Estimates, from a fitted model

Columns: ML-estimated energy gap [electron-volts]; ML-estimated static dielectric constant; ML-estimated room-temperature thermal conductivity [W/(m K)]
Er3Rb3As4S16 2.30, 10.7, 1.00
La0.02O2SY1.98 4.72, 12.8, 8.4
Ga2BiRbS5 2.32, 16.5, 0.73
SnNa2HgS4 (I-42m, no. 121) 2.34, 11.2, 1.21
V3Al2Cs9O15 3.56, 9.0, 0.90
ordered InAs0.875Sb0.125 0.27, 15.7, 8.3
ordered Zn0.5Cd1.5SeCl2 2.85, 8.9, 0.91
Sr0.2Ca2.8Zn2Cl2O4 4.28, 12.3, 2.52
Cu3NbS3.94Se0.06 2.57, 6.2, 3.84
Al0.6336La0.0064In0.13Ga0.23N 4.13, 10.3, 11.2
PtSr2O4 (I41/acd, no. 142) 1.80, 11.5, 2.64
KEuGe0.85Si0.15S4 1.73, 10.1, 1.31
SrH2O2 6.17, 8.1, 8.1
GaScO3 4.93, 14.6, 11.5
Ni0.99Co0.01Se 0.23, 19.2, 9.2
Sr8Sb4H2O 1.20, 18.1, 1.27
YSrC4N7 4.21, 8.5, 3.24
TaO2H 3.38, 10.4, 14.2
NaCu3Ba2O5 1.02, 13.6, 2.05
Li2SrGeSe4 2.54, 11.2, 1.54
Mg3CaO4 7.00, 11.1, 11.9
Ag2Cd3Yb2Te4Se3 0.98, 15.6, 0.70
Nb2Ca4S9 1.91, 15.4, 1.72
Pb2Li29C9N4Br7 2.22, 10.8, 1.50
FeBi25Se39 0.44, 81, 0.88
W3VCs3H4O15 3.16, 9.8, 1.05
GaN0.6As0.4 1.38, 12.5, 14.4
Sr2ZnCo2(SO)2 1.44, 16.0, 2.38
Al0.15In0.85P 1.75, 11.9, 11.5
BeCs2GeS4 3.69, 7.2, 1.26
Sr0.94Ba0.06O (Fm-3m, no. 225) 5.46, 15.4, 4.50
EuLiPt0.6P0.4Se4 0.97, 14.0, 0.91